Estimates, from a fitted model

# ML-estimated lattice thermal conductivity [W/(m K)]; ML-estimated bulk modulus B [GPa]
Ta$_{0.81}$Co$_{0.99}$Cr$_{0.01}$Sb | 2.9 153
P$_{0.9}$Al$_{0.1}$AgS$_{2}$ | 0.46 34.2
Ca$_{0.8}$Sr$_{0.2}$Mg$_{2}$Sb$_{2}$ | 3.0 39.4
Nb$_{0.8}$Co$_{0.4}$SbPd$_{0.6}$ | 2.4 131
TiTeS | 3.7 34.3
Yb6Si4Al43 | 2.8 80
MgIn3 | 2.3 41.1
EuCu$_{2}$Te$_{2}$ | 1.2 46.8
AlCdRhSe$_{3}$ | 2.7 60
Nb$_{2}$GeS$_{6}$ | 3.8 47.9
KGaTe$_{2}$ | 1.0 19.9
Sr$_{0.8836}$Eu$_{0.0564}$Fe$_{4}$Sb$_{12.08}$ | 1.7 88
B2NbW2 | 46 329
MnNi$_{0.14}$Cu$_{0.86}$Sb | 2.5 68
Dy$_{5}$(SnSb)$_{2}$ | 2.3 66